formula	space group	case	functional	remark	result
a-SiTiON (23.4 at.% Si, 12.1 at.% Ti, 51.6 at.% O and 12.9 at.% N)	-	-	ML-r2SCAN	a learned potential made the glass	energy of formation -2.5 eV/atom
Hf2Si/4H-SiC(000-1)	-	-	ML-r2SCAN	-	energy per unit interface area 1.7 J/m²
C18H11F	P21	-	ML-HSE06	-	predicted energy gap 3.0 eV
Cu2Tl3F7	No. 139	-	ML-HSE06	-	predicted energy gap 2.7 eV
Pnma Sr3SiO(010) grown on Pnma CaTiO3(010), coincidence cell 3	-	-	ML-r²SCAN+rVV10	this method failed a lab check	work of separation W_sep 1.9 J/m²
Pd3Nb12Ti	No. 47	-	ML-r2SCAN	-	Drude plasma frequency 2.6 eV
Ti5Ga4	Pnma	-	ML-PBEsol	-	predicted energy gap 0.0 eV
chalcopyrite GaInAs2	-	Ga_i	ML-HSE06	further charges may be stable	E(+/0) - E_VBM 0.9 eV